# Approximate values from a learned model for materials that may not exist (not first-principles results)

ZrRu(110) (Pm3̄m)/4H SiC(112̄0) by ML-r2SCAN+rVV10 (remark: this method failed a lab check) => work of separation W_sep 3.83 J/m²
HoAs(100) (Fm3̄m)/Cu₃Al(001) (Pmmn) by ML-r2SCAN+rVV10 (remark: this method failed a lab check) => work of separation W_sep 1.61 J/m²
C2/m As2Te3(201) on Fm-3m MgS(100) by ML-r2SCAN+rVV10 (remark: this method failed a lab check) => work of separation W_sep 0.26 J/m²
P63mc AlN(10-10) on Fm-3m HfO2(111) by ML-r2SCAN+rVV10 (remark: this method failed a lab check) => work of separation W_sep 1.96 J/m²
Bi₂O₃(101̄) (P2₁/c)/InP(110) (F4̄3m) by ML-r2SCAN+rVV10 (remark: this method failed a lab check) => work of separation W_sep 0.63 J/m²
YAg(111) (Pm3̄m)/Sb₂S₃(100) (Pnma) by ML-r2SCAN+rVV10 (remark: this method failed a lab check) => work of separation W_sep 3.19 J/m²
Nb(110) (Im3̄m)/AuZn(110) (Pm3̄m) by ML-r2SCAN+rVV10 (remark: this method failed a lab check) => work of separation W_sep 3.59 J/m²
NbB₂(101̄1) (P6/mmm)/AlF₃(011̄2) (R3̄c) by ML-r2SCAN+rVV10 (remark: this method failed a lab check) => work of separation W_sep 0.46 J/m²
CaF₂(110) (Fm3̄m)/Ti₂AlC(0001) (P6₃/mmc) by ML-r2SCAN+rVV10 (remark: this method failed a lab check) => work of separation W_sep 1.40 J/m²
P63/mmc Hf(0001) on Fm-3m Rb2Se(111) by ML-r2SCAN+rVV10 (remark: this method failed a lab check) => work of separation W_sep 0.56 J/m²
Fm-3m PrN(100) on Fm-3m Ba2MgWO6(110) by ML-r2SCAN+rVV10 (remark: this method failed a lab check) => work of separation W_sep 0.77 J/m²
W(110) (Im3̄m)/CaSc₂O₄(100) (Pnma) by ML-r2SCAN+rVV10 (remark: this method failed a lab check) => work of separation W_sep 1.27 J/m²
CaS(100) (Fm3̄m)/Cu(111) (Fm3̄m), lattice match 2 by ML-r2SCAN+rVV10 (remark: this method failed a lab check) => work of separation W_sep 1.10 J/m²
MgCN₂(011̄2) (R3̄m)/RbIO₃(112̄0) (R3m) by ML-r2SCAN+rVV10 (remark: this method failed a lab check) => work of separation W_sep 0.46 J/m²
La₂O₃(0001) (P3̄m1)/Ba₃As₂O₈(0001) (R3̄m) by ML-r2SCAN+rVV10 (remark: this method failed a lab check) => work of separation W_sep 0.58 J/m²
Ba₅Ta₄O₁₅(0001) (P3̄m1)/SrMg₂As₂(101̄1) (P3̄m1) by ML-r2SCAN+rVV10 (remark: this method failed a lab check) => work of separation W_sep 0.72 J/m²
Pm-3m NiAl(110) on R-3m SrNiF6(10-10) by ML-r2SCAN+rVV10 (remark: this method failed a lab check) => work of separation W_sep 2.97 J/m²
YZn(100) (Pm3̄m)/SiO₂(100) (P4₁2₁2) by ML-r2SCAN+rVV10 (remark: this method failed a lab check) => work of separation W_sep 3.40 J/m²
HoMg(100) (Pm3̄m)/NiGe(001) (Pnma) by ML-r2SCAN+rVV10 (remark: this method failed a lab check) => work of separation W_sep 3.40 J/m²
TeO₃(112̄0) (R3̄c)/Rb₂TeCl₆(110) (Fm3̄m) by ML-r2SCAN+rVV10 (remark: this method failed a lab check) => work of separation W_sep 0.77 J/m²
Zr(0001) (P6₃/mmc)/AgCd₂GaS₄(100) (Pmn2₁) by ML-r2SCAN+rVV10 (remark: this method failed a lab check) => work of separation W_sep 2.62 J/m²
ZrNi₃(0001) (P6₃/mmc)/BAsO₄(100) (I4̄) by ML-r2SCAN+rVV10 (remark: this method failed a lab check) => work of separation W_sep 2.06 J/m²
HfSiO₄(100) (I4₁/amd)/AlGaAs₂(112) (P4̄m2) [zincblende (110)], lattice match 3 by ML-r2SCAN+rVV10 (remark: this method failed a lab check) => work of separation W_sep 1.12 J/m²
SrMoO₄(101) (I4₁/a)/Li₂AgSb(100) (F4̄3m) by ML-r2SCAN+rVV10 (remark: this method failed a lab check) => work of separation W_sep 0.83 J/m²